# Properties predicted by machine learning for known or invented materials

With ML-DFT-HSE06, we obtain for Mg replacing Bi in Bi2Si3O9 [P63/m] (remark: further charges may be stable) a transition level above valence band (0/-1) of 0.65 eV.
With ML-r²SCAN with HSE06 band edges, we obtain for As replacing N in Mg6Be3C3N2 [Pba2] (remark: further charges may be stable) a transition level above valence band (0/-1) of 2.06 eV.
With ML-DFT-HSE06, we obtain for a H interstitial defect in diamond (C) (remark: further charges may be stable) a transition level above valence band (0/-1) of 3.51 eV.
Calculations on interstitial As in Ca3Ga2As4 [C2/c] with ML-r²SCAN with HSE06 band edges (remark: further charges may be stable) yield a transition level above valence band (0/-1) of 0.23 eV.
With ML-DFT-HSE06, we obtain for N on O's site in ErPO4 [I41/amd] (remark: further charges may be stable; 4f levels left out) a transition level above valence band (0/-1) of 2.86 eV.
With ML-DFT-HSE06, we obtain for Be replacing Al in AlP [F-43m] (remark: further charges may be stable) a transition level above valence band (0/-1) of 0.15 eV.
Calculations on Al on Si's site in Os2Si3 [Pbcn] with ML-DFT-HSE06 (remark: further charges may be stable) yield a transition level above valence band (0/-1) of 0.00 eV.
With ML-DD-RSH-CAM, we obtain for P vacancy in Al2In21GaAs16P8 [P-4] (remark: further charges may be stable) a transition level above valence band (0/-1) of 0.82 eV.
With ML-DFT-HSE06, we obtain for Li on Zn's site in Zn2Si2SbAs3 [C2] (remark: further charges may be stable) a transition level above valence band (0/-1) of 0.02 eV.
With ML-DFT-r2SCAN, we obtain for N replacing O in SnO2 [P42/mnm] (remark: further charges may be stable) a transition level above valence band (0/-1) of 2.49 eV.
With ML-DFT-HSE06, we obtain for a B monovacancy in B32As24P7N [P2/m] (remark: further charges may be stable) a transition level above valence band (0/-1) of 0.42 eV.